{"formula": "monoclinic Ba7PbBe4Ti7O26", "sg": "Cm", "xc": "ML-r2SCAN", "remark": "without LO-TO splitting", "ω_max(Γ) [cm⁻¹]": 927}
{"formula": "orthorhombic lithium tetrabromopalladate (Li2PdBr4)", "sg": "Cmce", "xc": "ML-r²SCAN+rVV10", "remark": "without LO-TO splitting", "ω_max(Γ) [cm⁻¹]": 328}
{"formula": "orthorhombic rubidium thiocyanate (RbSCN)", "sg": "Pnma", "xc": "ML-r²SCAN+rVV10", "remark": "without LO-TO splitting", "ω_max(Γ) [cm⁻¹]": 2131}
{"formula": "tetragonal LiSiBO4", "sg": "I-4", "xc": "ML-r2SCAN", "remark": "without LO-TO splitting", "ω_max(Γ) [cm⁻¹]": 1084}
{"formula": "triclinic Bi17Sc15O48", "sg": "P-1", "xc": "ML-r2SCAN", "remark": "without LO-TO splitting", "ω_max(Γ) [cm⁻¹]": 707}
{"formula": "orthorhombic TaZn", "sg": "Imma", "xc": "ML-r2SCAN", "remark": "without LO-TO splitting", "ω_max(Γ) [cm⁻¹]": 238}
{"formula": "cubic sodium fluoride (NaF)", "sg": "Fm-3m", "xc": "ML-r²SCAN0", "remark": "without LO-TO splitting", "ω_max(Γ) [cm⁻¹]": 247}
{"formula": "monoclinic Mg21TiIn3Ni7Pt16", "sg": "Pm", "xc": "ML-r2SCAN", "remark": "without LO-TO splitting", "ω_max(Γ) [cm⁻¹]": 322}
{"formula": "tetragonal Ti29IrO25", "sg": "I41/amd", "xc": "ML-PBEsol+U", "remark": "without LO-TO splitting", "ω_max(Γ) [cm⁻¹]": 608}
{"formula": "trigonal Ge2I3Br3", "sg": "P31c", "xc": "ML-r²SCANh", "remark": "without LO-TO splitting", "ω_max(Γ) [cm⁻¹]": 273}
{"formula": "orthorhombic Cr5Re29Os7C13", "sg": "Pmm2", "xc": "ML-r2SCAN", "remark": "without LO-TO splitting", "ω_max(Γ) [cm⁻¹]": 611}
{"formula": "monoclinic SnN2S2", "sg": "C2/m", "xc": "ML-r²SCAN+rVV10", "remark": "without LO-TO splitting", "ω_max(Γ) [cm⁻¹]": 2368}
{"formula": "trigonal Ti3Tl2B4", "sg": "P-3m1", "xc": "ML-r2SCAN", "remark": "without LO-TO splitting", "ω_max(Γ) [cm⁻¹]": 782}
{"formula": "La2PtO4", "sg": "P4/ncc", "xc": "ML-r2SCAN", "remark": "without LO-TO splitting", "ω_max(Γ) [cm⁻¹]": 617}
{"formula": "monoclinic Mn2PtO6", "sg": "P21", "xc": "ML-r²SCAN+U", "remark": "without LO-TO splitting", "ω_max(Γ) [cm⁻¹]": 736}
{"formula": "monoclinic Be2Cd3Ga20As20S5", "sg": "P21/c", "xc": "ML-HSEsol", "remark": "without LO-TO splitting", "ω_max(Γ) [cm⁻¹]": 525}